Estimated by a model fitted to DFT

Cmcm ZrGe2(010) on P63/mcm Hf5Al3N(10-10) / ML-r2SCAN+rVV10 / work of separation: 3.37 J/m²
hafnium monosilicide (210) (Pnma)/sodium yttrium sulfide (0001) (R-3m) interface / ML-r2SCAN+rVV10 (remark: this method failed a lab check: work of separation) / work of separation: 0.32 J/m²
Hf5Te4(100) (I4/m)/vanadium aluminum carbide (0001) (P6_3/mmc) interface / ML-r2SCAN+rVV10 / work of separation: 2.13 J/m²
P6/mmm YCu5(10-10) on R-3m MgCN2(01-12) / ML-r2SCAN+rVV10 (remark: this method failed a lab check: work of separation) / work of separation: 1.08 J/m²
Cmcm BaPd(010) on P63/mmc C(0001) / ML-r2SCAN+rVV10 / work of separation: 0.55 J/m²
praseodymium hexaboride (111) (Pm-3m)/tantalum nitride (10-11) (P-6m2) interface / ML-r2SCAN+rVV10 / work of separation: 3.06 J/m²
SrN2O6(110) (Pa-3)/gallium antimonide (110) (F-43m) interface / ML-r2SCAN+rVV10 / work of separation: 0.29 J/m²
CuAu(101) (P4/mmm)/bismuth telluride (0001) (R-3m) interface / ML-r2SCAN+rVV10 (remark: this method failed a lab check: work of separation) / work of separation: 0.77 J/m²
titanium disilicide (021) (Cmcm)/ZrRu(100) (Pm-3m) interface / ML-r2SCAN+rVV10 / work of separation: 4.71 J/m²
gallium selenide (0001) (P-6m2)/bismuth oxyselenide (112) (I4/mmm) interface / ML-r2SCAN+rVV10 / work of separation: 0.32 J/m²
LaMg(110) (Pm-3m)/osmium diantimonide (110) (Pnnm) interface / ML-r2SCAN+rVV10 (remark: this method failed a lab check: work of separation) / work of separation: 2.05 J/m²
I4/mcm W2B(211) on P4/nmm LaCuOS(001) / ML-r2SCAN+rVV10 (remark: this method failed a lab check: work of separation) / work of separation: 2.68 J/m²
Ti8Se3(001) (C2/m)/ruthenium(10-10) (P6_3/mmc) interface / ML-r2SCAN+rVV10 / work of separation: 4.42 J/m²
Immm Sr2PdO3(001) on I-42d CuGaSe2(110) / ML-r2SCAN+rVV10 / work of separation: 0.57 J/m²
Pmmn TaNi3(010) on Fm-3m Pt(110) / ML-r2SCAN+rVV10 / work of separation: 5.35 J/m²
tantalum triselenide (10-2) (P2_1/m)/Nb2Se3(10-1) (P2_1/m) interface / ML-r2SCAN+rVV10 / work of separation: 0.39 J/m²
Fm-3m Rh(111) on F-43m ScAuSn(100) / ML-r2SCAN+rVV10 (remark: this method failed a lab check: work of separation) / work of separation: 3.61 J/m²
cadmium(0001) (P6_3/mmc)/CoSn(0001) (P6/mmm) interface / ML-r2SCAN+rVV10 / work of separation: 2.08 J/m²
rhenium(0001) on top of matlockite-type lanthanum oxychloride (001) / ML-r2SCAN+rVV10 (remark: this method failed a lab check: a work of adhesion's change between two substrates) / work of separation: 0.62 J/m²
NbGa3(101) (I4/mmm)/cadmium bromide (0001) (P6_3mc) [4H polytype] interface / ML-r2SCAN+rVV10 (remark: this method failed a lab check: work of separation) / work of separation: 0.29 J/m²
Fd-3m YPt2(111) on F-43m CdTe(111)B / ML-r2SCAN+rVV10 (remark: this method failed a lab check: work of separation) / work of separation: 1.91 J/m²
I4/mcm Ta2B(101) on Pnma SrRuO3(100) / ML-r2SCAN+rVV10 / work of separation: 4.1 J/m²
yttrium monosilicide (010) (Cmcm)/SrPd5(10-10) (P6/mmm) interface / ML-r2SCAN+rVV10 / work of separation: 3.71 J/m²
P4/mmm MnPd(110) on Fd-3m Si(110) / ML-r2SCAN+rVV10 (remark: this method failed a lab check: work of separation) / work of separation: 2.98 J/m²